the Al<sub>3</sub>Rh<sub>2</sub>(001) surface in No. 139 was studied in ML-r2SCAN, where its E<sub>vac</sub> − E<sub>F</sub> equals 3.36 eV.